Formula, Symmetry, Case, Theory, Remark, Result
SrTiO₃/PbSnO₃ interface on SrHfO₃(001), -, -, an ML model of a dielectric-dependent hybrid + SOC, this method failed a lab check, VBM of the first layer relative to the second layer -0.09 eV
ZrBMo₂C, #163, -, ML-r2SCAN, -, bulk modulus K 253 GPa
film of Pnma Sr₂Si(100) on P3̄m1 Sb₂Te(0001), -, -, ML-r²SCAN+rVV10, this method failed a lab check, separation work 1.00 J m⁻²
CsK₂TlS₂, #58, -, ML-r²SCAN+rVV10, -, predicted bandgap energy 1.99 eV
bilayer MnPSe4, -, -, ML-r²SCAN+rVV10, this method failed a lab check, interfacial work of separation 0.300 J m⁻²
CoNiGe₆, #166, -, ML-r2SCAN, -, bulk modulus K 104 GPa
Ni₅C₃Sb, #149, -, ML-r2SCAN, -, predicted bandgap energy 0.00 eV
Pd(001) on ZnTiO3(0001) (ilmenite structure), -, -, ML-r²SCAN+rVV10 with HSE06 band edges, -, electron injection barrier 2.43 eV
Mg₃(AsO₄)₂, #64, -, ML-r2SCAN, -, elastic shear modulus 67 GPa
KHgSbS₃, #15, "(001)-oriented surface, from the bulk band edges", ML-HSE06, -, ionization potential 5.20 eV
amorphous P16Te71Ge13, -, -, ML-r²SCAN+rVV10, a learned potential made the glass, formation energy 0.11 eV atom⁻¹
BeSiP₂, #122, Li_Be center, ML-r²SCAN with HSE06 band edges, further charges may be stable, acceptor ionization energy (-/0) 0.11 eV